ML estimates for possibly hypothetical materials.

When Mo2TaTi2 in R-3m, no. 166 is calculated with ML-r2SCAN, the free-carrier plasma frequency is 4.43 eV.